Machine-learned estimates follow: all values approximate what the named method would give, and none is a calculation or measurement. Some random noise has been added.

Our ML-r²SCAN estimate of the segregation energy (dopant energy at the best interface site minus that inside the semiconductor) for the Hf5Si3/Ge(001) interface with N on the Ge sublattice (remark: an idealized interface) is -4.4 eV.
For the pair binding energy for neutral pair from neutral constituents (positive means attraction) of Zr in an interstitial position paired with a vanadium atom occupying a Si lattice site in zinc-blende SiGe (an ordered alloy), ML-HSE yields 2.0 eV.
The predicted pairing energy for neutral defects (positive = bound) for a vacancy of S next to interstitial Ru in 2H-MoS2 (P63/mmc), using ML-HSE, is about 1.7 eV.
System: an extra Pd atom between lattice sites at the buried interface of Ti-covered Ge(110) (remark: an idealized interface); functional: ML-r²SCAN; interface segregation energy (referenced to the dopant inside the semiconductor, negative if the best interface site attracts it): -1.75 eV.
According to ML-HSE, the pair dissociation energy (energy needed to split the neutral pair into isolated neutral defects) for the Hf_Mo substitutional defect as a nearest neighbour of an extra H atom on the monolayer in single-layer MoSe2 equals 1.8 eV.
According to ML-r²SCAN, the dopant segregation energy (positive if the dopant prefers the semiconductor interior to every interface site) for the S interstitial in the interfacial region of Hf2Cu (relaxed from COD 1524980)/SiGe(110) (remark: an idealized interface) equals -2.13 eV.
